Predictions of a model fitted to DFT for possibly hypothetical materials (not first-principles results).

C₃H₆N₂O₄ (010) surface (space group #14)
functional: ML-DFT-r2SCAN
filled surface-state level above Ev: 0.221 eV

Ag₂ZrAu₈ (space group #12)
functional: ML-DFT-r2SCAN
CIELAB lightness: 82.7

ScFe₆Pt₆ (space group #71)
functional: ML-DFT-r2SCAN
magnitude of the spin polarization at the Fermi level: 50.0 %

Ga₈AgBi₃S₁₇ (space group #149)
functional: ML-DFT-r2SCAN
maximum longitudinal piezoelectric modulus e: 0.27 C m⁻²

MnInGaAlO₆ (space group #156)
functional: ML-DFT-r2SCAN
DOS effective mass md* of the conduction band: 2.66 m_0

melt-quenched amorphous Al₇₄Hf₂₆ (2.652 g/cc)
functional: ML-r2SCAN with HSE06's shift
remark: a learned potential made the glass; this method failed a lab check
real part of the refractive index at 633 nm: 3.02

Sr5Pd2Ga (space group I4/mcm)
functional: ML-DFT-r2SCAN
ρλ figure of merit along the worst transport axis: 64 ×10⁻¹⁶ Ω m²

glassy Se₄₅Sb₃₇As₁₈
functional: ML-r2SCAN+rVV10
remark: a learned potential made the glass
mean coordination number: 2.6

SrCu₂GaS₄ (space group #121)
functional: ML-DFT-r2SCAN
product of resistivity and mean free path: 37.3 ×10⁻¹⁶ Ω m²

Ba4GeP4 (space group P-43n)
functional: ML-r2SCAN+rVV10
gap to the next-higher conduction band: 0.02 eV

Hg2CdO2(SO4) (space group P-1)
functional: ML-r2SCAN shifted to the HSE06 gap
predicted blueshift of the absorption onset from the bandgap: 0.755 eV

Th₂Ga₃Sn₃ (space group #47)
functional: ML-DFT-r2SCAN
elastic tensor component C12: 55 GPa

Al₂GeO₅ (space group #63)
functional: ML-DFT-r2SCAN
volume: 9.70 Å³ per atom

Sr6Cu2Al (space group Immm)
functional: ML-DFT-r2SCAN
lowest bare plasma energy over all polarisations: 1.68 eV

LiH₂VO₄ (space group #33), at T = 300 K
functional: ML-DFT-r2SCAN
wave-like tunneling share of κL in percent: 28.0

Ir₅GaAu₄ (space group #123)
functional: ML-DFT-r2SCAN
average sound velocity: 1.94 km s⁻¹

Ti₂VIr₂AuAl₂ (space group #115)
functional: ML-DFT-r2SCAN
ε2^inter(2 eV): 20.4

Na₂Ga₂GeS₆ (space group #43)
functional: ML-DFT-r2SCAN
me*[001]: 0.63 m_0

CaTiNi₂Zn (space group #165)
functional: ML-DFT-r2SCAN
ε2^inter(3 eV): 13.7

Nd₃AlSe₆ (space group #36)
functional: ML-DFT-r2SCAN
hole effective mass along the c axis: 0.96 m_0

V₅Se₂S₂ (space group #12)
functional: ML-DFT-r2SCAN
reflectivity for light of wavelength 450 nm: 41.2 %

LaAgCaGa₂ (space group #119)
functional: ML-DFT-r2SCAN
ρλ figure of merit along the worst transport axis: 20.4 ×10⁻¹⁶ Ω m²

Li₈Bi₂PdF₁₀ (space group #9)
functional: ML-DFT-r2SCAN
DOS effective mass md* of the conduction band: 4.0 m_0

La8Ti4GaFe2 (space group P-3m1)
functional: ML-DFT-r2SCAN
spontaneous magnetization: 0.012 T